{"compound": "CsRbCd2Sb2", "space_group": "P-3m1", "method": "ML-r2SCAN+rVV10", "predicted logarithmic volume derivative of the minimum direct bandgap [eV]": -2.8}
{"compound": "CuNiMo2O8", "space_group": "C2/m", "method": "ML-r2SCAN+U", "predicted logarithmic volume derivative of the minimum direct bandgap [eV]": 1.8}
{"compound": "Ba6Bi2SbMn", "space_group": "P21/c", "method": "ML-r2SCAN+rVV10", "predicted logarithmic volume derivative of the minimum direct bandgap [eV]": 0.3}
{"compound": "MgMnSi2O6", "space_group": "C2/c", "method": "ML-r2SCAN+U", "predicted logarithmic volume derivative of the minimum direct bandgap [eV]": 1.2}
{"compound": "ReCl2F", "space_group": "Amm2", "method": "ML-r2SCAN+rVV10", "predicted logarithmic volume derivative of the minimum direct bandgap [eV]": 0.5}
{"compound": "LaCr4(PTe4)6", "space_group": "P-1", "method": "ML-r2SCAN+U", "predicted logarithmic volume derivative of the minimum direct bandgap [eV]": 1.2}
{"compound": "ordered Cd0.75Zn0.25Te", "space_group": "P-43m", "method": "ML-r2SCAN+rVV10", "predicted logarithmic volume derivative of the minimum direct bandgap [eV]": -3.5}
{"compound": "Al3CrO6", "space_group": "P321", "method": "ML-r2SCAN+U", "predicted logarithmic volume derivative of the minimum direct bandgap [eV]": -2.9}
{"compound": "HgC4N2H4Cl2", "space_group": "Imma", "method": "ML-r2SCAN+rVV10", "predicted logarithmic volume derivative of the minimum direct bandgap [eV]": 3.1}
{"compound": "Y3CuGeS7", "space_group": "P63", "method": "ML-r²SCAN", "predicted logarithmic volume derivative of the minimum direct bandgap [eV]": -1.4}
{"compound": "PbBi6O4(PO4)4", "space_group": "P-1", "method": "ML-r²SCAN", "predicted logarithmic volume derivative of the minimum direct bandgap [eV]": -1.9}
{"compound": "Ba2Sr3Ca4N6", "space_group": "P-1", "method": "ML-r2SCAN+rVV10", "predicted logarithmic volume derivative of the minimum direct bandgap [eV]": -2.5}
{"compound": "PdB26N27", "space_group": "P1", "method": "ML-r2SCAN+rVV10", "predicted logarithmic volume derivative of the minimum direct bandgap [eV]": 0.6}
{"compound": "HgGa2TeS6", "space_group": "C2/c", "method": "ML-r²SCAN", "predicted logarithmic volume derivative of the minimum direct bandgap [eV]": -0.1}
{"compound": "KCd12Si4O18(SO4)2F", "space_group": "R-3m", "method": "ML-r²SCAN", "predicted logarithmic volume derivative of the minimum direct bandgap [eV]": -3.1}
{"compound": "GaOSe2", "space_group": "Pm", "method": "ML-r2SCAN+rVV10", "predicted logarithmic volume derivative of the minimum direct bandgap [eV]": 0.5}